Machine-learning estimates, not calculations

Formula & Theory & Remark & Result \\
\hline
Ca (001)–SrSnO3 (001) (orthorhombic perovskite structure) interface & ML-estimated r2SCAN+rVV10 & this method failed a lab check: a work of adhesion's change between two substrates & work of separation (WoS) 2.72 J/m2 \\
P-3m1 HfTe2(0001) on P63/mmc WB2(0001) & ML-estimated r2SCAN+rVV10 & - & work of interfacial separation 1.45 J/m2 \\
hexagonal Ru (10-10)/orthorhombic TaB (001) stack & ML-estimated r2SCAN+rVV10 & - & work of interfacial separation 6.44 J/m2 \\
cubic TaIr3 (111)/cubic SiC2N4 (111) stack & ML-estimated r2SCAN+rVV10 & this method failed a lab check: work of separation & work of interfacial separation 1.66 J/m2 \\
tetragonal Sn (110)/cubic YN (100) stack & ML-estimated r2SCAN+rVV10 & this method failed a lab check: work of separation & work of interfacial separation 0.83 J/m2 \\
Pm-3m TiRe(110) on Ia-3 Gd2O3(110) & ML-estimated r2SCAN+rVV10 & this method failed a lab check: work of separation & work of interfacial separation 2.4 J/m2 \\
Fm-3m ZrB12(111) on Pnnm InS(010) & ML-estimated r2SCAN+rVV10 & this method failed a lab check: work of separation & work of interfacial separation 1.92 J/m2 \\
Fm-3m PtSn2(110) on Pm-3m Cu3Au(111) & ML-estimated r2SCAN+rVV10 & - & work of interfacial separation 2.05 J/m2 \\
P-3m1 Ni2In3(10-10) on P4mm BaTiO3(110) & ML-estimated r2SCAN+rVV10 & this method failed a lab check: work of separation & work of interfacial separation 0.91 J/m2 \\
rhombohedral Sr2NBr (0001)/monoclinic YTaO4 (010) stack & ML-estimated r2SCAN+rVV10 & - & work of interfacial separation 0.35 J/m2 \\
cubic PdGa (111)/cubic ZnS (111)B stack & ML-estimated r2SCAN+rVV10 & this method failed a lab check: work of separation & work of interfacial separation 1.56 J/m2 \\
orthorhombic InS (100)/cubic MgAl2O4 (100) stack & ML-estimated r2SCAN+rVV10 & - & work of interfacial separation 1.13 J/m2 \\
Pm-3m PdCu3(111) on Fm-3m Al(111) & ML-estimated r2SCAN+rVV10 & - & work of interfacial separation 3.28 J/m2 \\
tetragonal HfGeO4 (001)/cubic MgO (100) stack & ML-estimated r2SCAN+rVV10 & - & work of interfacial separation 0.53 J/m2 \\
cubic YbIn (110)/hexagonal Na3Sb (10-10) stack & ML-estimated r2SCAN+rVV10 & this method failed a lab check: work of separation & work of interfacial separation 0.65 J/m2 \\
Ba (110)–SiO2 (110) (rutile structure) interface & ML-estimated r2SCAN+rVV10 & this method failed a lab check: a work of adhesion's change between two substrates & work of separation (WoS) 1.19 J/m2 \\